{"compound": "La2TeO5", "space_group": "No. 14", "method": "ML-r²SCAN", "effective mass of electrons [m_e]": 1.84}
{"compound": "Ge2TeSe", "space_group": "No. 186", "method": "ML-HSE06", "estimated band gap [eV]": 0.31}